# Properties predicted by machine learning for known or invented materials

We ran ML-r2SCAN on a learned potential's paths on vacancy-mediated Ba self-diffusion in BaWO4 (barium tungstate) in I41/a (ion charge: 2, path: the easiest) and found that its migration barrier is 1.54 eV.
We ran ML-r2SCAN+rVV10 with HSE06 band edges on the SrO(100) [Fm-3m]/BaAgSb(0001) [P63/mmc] interface and found that its valence offset (film less substrate) is -3.74 eV.
When amorphous Sn33Ge9Te58 is calculated with ML-r2SCAN+rVV10 (remark: a learned potential made the glass), the density is 5.85 g/cm³.
We ran ML-DFT (r2SCAN) on La2Pr8YGa8Pt in Amm2 and found that its shear modulus is 28.8 GPa.
When Sc2IrO6 in P2/c is calculated with ML-r2SCAN, without spin-orbit coupling, over all directions, the mean electron effective mass is 3.6 m_e.
When a CaSi2 contact to AlGaN2(0001) is calculated with ML-r2SCAN with HSE06 band edges (remark: this method failed a lab check), the electron barrier is 1.16 eV.
When NbPO(001) surface in P4/nmm is calculated with ML-DFT (r2SCAN), the surface energy is 0.59 J/m2.
When Cu2O(111) with an Al(001) overlayer is calculated with ML-r2SCAN+rVV10 (remark: this method failed a lab check), the work of separation is 2.37 J/m².
We ran ML-DFT (r2SCAN) on CeNiP2 in P4/nmm and found that its plasma frequency is 2.72 eV.
When a VPd2 contact to Ge(111) is calculated with ML-DFT (r2SCAN), the interface energy is -0.16 J/m².
We ran ML-DFT (r2SCAN) on largely disordered Al3Hf on amorphous HfO2 with 4.5 O/nm² between them (remark: a learned potential made the glass; this method failed a lab check) and found that its effective work function is 3.54 eV.
When SmNbGa in P-62m is calculated with ML-DFT (r2SCAN), the plasma frequency is 2.60 eV.